Machine-learning estimates for known or invented materials (not first-principles results).

With ML-BEEF-vdW, on RPBE's structures, we obtain for the (011) surface of orthorhombic MgPd2 in Imma, No. 74 a BEEF-vdW-computed energy of adsorption for CO of -1.45 eV.
Calculations on the (011) surface of orthorhombic TaWC2 in Imm2, No. 44 with an ML model of the study of adsorption in HSE06 (starting from r2SCAN's structures) yield an energy of hydrogen adsorption with the Heyd–Scuseria–Ernzerhof (HSE06) functional of -1.01 eV.
Calculations on the (110) surface of BeAl7Zn15In21Pt28 in Pm with ML-BEEF-vdW, on RPBE's structures yield a BEEF-vdW hydrogen adsorption energy E_ads of -0.24 eV.
Calculations on the (10-10) surface of hexagonal NaTh4N3 in P63/mmc, No. 194 with ML-r2SCAN meta-GGA yield an adsorption energy of H2O calculated with the r²SCAN functional of -0.96 eV.
Calculations on the (110) surface of cubic Y2Pu2O7 in Fd-3m, No. 227 with ML-r2SCAN meta-GGA yield a H adsorption energy (r2SCAN) of -1.05 eV.
With ML-RPBE, we obtain for the (001) surface of tetragonal Ta2P3Al in P4/nmm, No. 129 an E_ads(S) from RPBE of -0.69 eV.
Calculations on the (111) surface of cubic HfRh3B in Pm-3m, No. 221 with an ML model of the study of adsorption in HSE06+D4 (starting from r2SCAN's structures) yield a sulfur adsorption energy E_ads at the HSE06-D4 level of -2.62 eV.
Calculations on the (113) surface of tetragonal MgAg3Al in P4/mmm, No. 123 with an ML model of the study of adsorption in HSE06 (starting from r2SCAN's structures) yield an energy of sulfur adsorption with the Heyd–Scuseria–Ernzerhof (HSE06) functional of -1.43 eV.
With ML-r2SCAN meta-GGA, we obtain for the (0001) surface of trigonal Ag12In7Al2 in P-3, No. 147 a Cl adsorption energy (r2SCAN) of -1.01 eV.
Calculations on the (1-21) surface of triclinic Al6In4Ga2Cu9 in P-1, No. 2 with an ML model of the study of adsorption in HSE06+D4 (starting from r2SCAN's structures) yield a hydrogen adsorption energy E_ads at the HSE06-D4 level of -0.26 eV.
With ML-r2SCAN meta-GGA, we obtain for the (110) surface of tetragonal PtZn3 in I4/mmm, No. 139 a H adsorption energy (r2SCAN) of -0.20 eV.
Calculations on the (100) surface of orthorhombic La3Ag11 in Immm, No. 71 with ML-r2SCAN meta-GGA yield an adsorption energy of NH3 calculated with the r²SCAN functional of -0.97 eV.
With an ML model of the study of adsorption in HSE06 (starting from r2SCAN+rVV10's structures), we obtain for the (210) surface of orthorhombic In3RhS6 in Fdd2, No. 43 an energy of oxygen adsorption with the Heyd–Scuseria–Ernzerhof (HSE06) functional of 1.54 eV.
With ML-r2SCAN meta-GGA, we obtain for the (011) surface of orthorhombic Sc6Co2Pd in Immm, No. 71 a H adsorption energy (r2SCAN) of -1.16 eV.
Calculations on the (1-20) surface of trigonal Ta5Ge in P-3, No. 147 with an ML model of the study of adsorption in HSE06 (starting from r2SCAN's structures) yield an energy of sulfur adsorption with the Heyd–Scuseria–Ernzerhof (HSE06) functional of -3.45 eV.
With ML-r2SCAN meta-GGA, we obtain for the (210) surface of tetragonal Ti2Zn9AgRh2W in P4/mmm, No. 123 an adsorption energy of OOH calculated with the r²SCAN functional of 2.22 eV.
With an ML model of the study of adsorption in HSE06 (starting from r2SCAN+rVV10's structures), we obtain for the (100) surface of Ta3Fe5Cr2 in P4/mbm an energy of hydrogen adsorption with the Heyd–Scuseria–Ernzerhof (HSE06) functional of -1.04 eV.
Calculations on the (011) surface of Hf7In3Mo5N6 in P-1 with ML-RPBE yield an E_ads(N) from RPBE of -1.26 eV.
With ML-RPBE, we obtain for the (111) surface of V3Re2C in P4132 an E_ads(O) from RPBE of -2.08 eV.
Calculations on the (10-10) surface of Fe2GaN in P63/mmc with ML-r2SCAN meta-GGA yield an O adsorption energy (r2SCAN) of -0.49 eV.
Calculations on the (011) surface of orthorhombic YMgNi in Imma, No. 74 with an ML model of the study of adsorption in HSE06 (starting from r2SCAN's structures) yield an energy of sulfur adsorption with the Heyd–Scuseria–Ernzerhof (HSE06) functional of -3.33 eV.
Calculations on the (10-14) surface of rhombohedral LaHfGe2 in R-3m, No. 166 with an ML model of the study of adsorption in HSE06 (starting from r2SCAN's structures) yield an energy of hydrogen adsorption with the Heyd–Scuseria–Ernzerhof (HSE06) functional of -0.43 eV.
Calculations on the (001) surface of Ni5PdGe4Sn3 in I4mm with ML-RPBE yield an E_ads(N) from RPBE of 1.31 eV.
Calculations on the (001) surface of monoclinic Na2Cu3O4 in C2/m, No. 12 with ML-RPBE yield a RPBE-calculated adsorption energy E_ads for CO of -0.39 eV.